# Machine-learning estimates (not simulated directly)

Nb3Os on Si(001), with segregated Be
functional: ML-r2SCAN with HSE06 band edges
remark: this method failed a lab check
Schottky barrier height for electrons: 0.40 eV

amorphous Sb34Ge5S61
functional: ML-r2SCAN+D3
remark: a learned potential made the glass
form. energy: -0.23 eV atom⁻¹

Ru (0001)/1L-GaSe junction
functional: ML-r2SCAN+rVV10 with HSE06 band edges
remark: this method failed a lab check
Schottky barrier height for electrons: 0.90 eV

Be$_2$SiS$_4$ [#82]
functional: ML-HSE
estimated band-gap energy: 3.52 eV

RbSrHSe$_3$ [#2]
functional: ML-r²SCAN
clamped-ion permittivity ε$_∞$ computed with the r2SCAN functional: 4.23

non-crystalline Ti$_{0.45}$Al$_{0.36}$Hf$_{0.19}$O$_{1.439}$N$_{0.254}$
functional: ML-r2SCAN+rVV10
remark: a learned potential made the glass
energy of formation from the elements: -3.07 eV atom⁻¹

Na2PdO3 [Cmcm]
functional: ML-HSE
estimated band-gap energy: 2.36 eV

SrNiO$_2$(01$\bar{1}$1) surface [#164]
functional: an ML model of the study of adsorption in HSE06+D4 (starting from r2SCAN's structures)
HSE06-D4 E$_{ad}$ of H: -0.48 eV

spodiosite-type Ca$_2$CrO$_4$Cl
functional: ML-r2SCAN+U
hole mass: 14.8 m0

Ba5Cr4In6O30 [P21/m]
functional: ML-r²SCAN
G: 26.5 GPa

CsNa$_2$Hf$_6$N$_9$ [#12]
functional: ML-r²SCAN
G: 77 GPa

amorphous Ge19Si31Te35Se15
functional: ML-r2SCAN+rVV10
remark: a learned potential made the glass
mass density (ρ): 4.34 g/cm3